- MgTe₂O₇ (space group P6₃mc, no. 186): ML-r2SCAN electronic dielectric permittivity εel (r2SCAN meta-GGA) 3.68
- K2TeH2S (space group Fm-3m): ML-r2SCAN and r2SCAN+rVV10 ion-clamped dielectric constant 3.22
- KNbO₃ (space group R3c, no. 161): ML-r2SCAN electronic dielectric permittivity εel (r2SCAN meta-GGA) 4.73
- CuFeV₂O₇ (space group P1, no. 1): ML-HSE06 ion-clamped dielectric constant 5.99